# Machine-learning estimates for possibly hypothetical materials

We ran ML-r²SCAN on the (1 0 5) surface of tetragonal O$_{2}$SeY$_{2}$ (I4/mmm, No. 139) and found that its surface formation energy is 0.95 J m⁻².
When the (121) surface of Th3HfO8 (Pca21) is calculated with ML-r²SCAN, the surface formation energy is 1.14 J m⁻².